Estimates, from a fitted model

For each compound: ML-estimated average volume per atom [Å³]; ML-estimated fusion temperature [K]
Nd3YCdS7 is 23 1700
Na13YSi3O14 is 13.1 1300
PrGePd is 21 1600
K2FeBr4 is 31 780
RuVAs is 14.8 1700
CdP6H6NBrO3 is 15.4 620
Cs2HfP4O13 is 16.3 1400
ScRh5Ga is 14.7 1700
ErGa3B4O12 is 9.5 1500
Li3BSe3 is 21 790
CdH2Se2O8 is 12.6 690
KI0.8Br0.2 is 42 950
Cu3As0.32Sb0.68S4 is 19.3 930
KMo3Br3Cl4 is 27 650
ReHN4O4 is 13.9 420
BaLaO2 is 18.9 2200
Zn0.75Au3O0.25 is 16.2 1000
La4TiW2O14 is 13.5 2000
K2NiMo2S8 is 24 970
AlH11ZrSm3O is 10.4 1300
SrAl2Tl4Fe2O9 is 16.1 1400
CdS6N2C16 is 16.5 720
LaAsW2O [C2/m] is 17.5 2100
Sr2CuFeO3S [P4/nmm] is 14.8 1600